Compound & Space group & Theory & Mean electron effective mass [m_e] \\
\hline
TcSi$_{23}$O$_{48}$ & C2, #5 & ML-r2SCAN & 37 \\
AgScSe2 & Cm & ML-r2SCAN & 0.7 \\
Ho$_{2}$SrO$_{4}$ & Cmcm, #63 & ML-r2SCAN & 0.7 \\
SbS$_{2}$H & Pnma, #62 & ML-r2SCAN+rVV10, without spin-orbit coupling, over all directions & 0.5 \\
Ba$_{2}$SrSb$_{2}$ & P$\bar{3}$m1, #164 & ML-r2SCAN+rVV10, without spin-orbit coupling, over all directions & 0.5 \\
MgV$_{5}$F$_{8}$ & I$\bar{4}$, #82 & ML-r2SCAN & 1.2 \\
AgK$_{4}$Cl$_{6}$ & P4/mnc, #128 & ML-r2SCAN+rVV10 & 3 \\
Cs$_{4}$OBr$_{2}$ & I$\bar{4}$3m, #217 & ML-r2SCAN+rVV10 & 0.4 \\
Cu(ClO$_{4}$)$_{2}$·8H$_{2}$O & P2$_{1}$/c, #14 & ML-r2SCAN+rVV10 & 36 \\
TiBaGeO$_{5}$ & C2/c, #15 & ML-r2SCAN & 1.4 \\
Li$_{2}$CO$_{3}$ & C2/c, #15 & ML-r2SCAN & 1.9 \\
Sn$_{5}$CuRa$_{4}$O$_{15}$ & P4/mmm, #123 & ML-r2SCAN & 0.7 \\